Estimated by a model fitted to DFT

ML-DFT-HSE06 gives the K–Sc complex (KGa–ScGa) in wurtzite GaN in P63mc, No. 186 a binding energy (positive if they attract) (K_Ga(+1) + Sc_Ga(0) → K_Ga–Sc_Ga(+1)) of 0.14 eV.

estimated DFT-HSE06 predicts that the Ag–Si complex (Ag_Si–Si_i) in diamond cubic Si has a binding energy (positive if they attract) (Ag_Si(0) + Si_i(+1) → Ag_Si–Si_i(+1)) of 3.14 eV.

ML-estimated DFT-HSE06 gives the B–Co complex (B_Ti–Co_i) in rutile TiO2 in P42/mnm, No. 136 a binding energy (positive if they attract) (B_Ti(-1) + Co_i(+3) → B_Ti–Co_i(+2)) of 1.16 eV.

ML-DFT-HSE06 gives the Fe–Be complex (Fe_Hf–Be_i) in HfZrO4 (hafnium zirconium oxide) in Pc, No. 7 (chemically ordered alloy) a binding energy (positive if they attract) (Fe_Hf(-2) + Be_i(+2) → Fe_Hf–Be_i(0)) of 1.67 eV.

surrogate DFT-HSE06 predicts that In on Zn's site next to interstitial Mn in wurtzite ZnO in P63mc has a binding energy (positive if they attract) (In_Zn(+1) + Mn_i(0) + e⁻ → In_Zn–Mn_i(0)) of 0.12 eV.

ML-DFT-HSE06 gives the Mg–Be complex (Mg_Si–Be_i) in zircon-type HfSiO4 a binding energy (positive if they attract) (Mg_Si(0) + Be_i(+2) → Mg_Si–Be_i(+2)) of 0.91 eV.

surrogate DFT-HSE06 gives the Re–Sn complex (ReHf–SnHf) in HfO2 (hafnium oxide) in Pca21, No. 29 a binding energy (positive if they attract) (Re_Hf(-1) + Sn_Hf(-2) → Re_Hf–Sn_Hf(-3)) of -0.06 eV.

ML-predicted DFT-HSE06 gives interstitial C next to interstitial Cr in alpha-Al2O3 in R-3c a binding energy (positive if they attract) (between neutral defects) of 2.67 eV.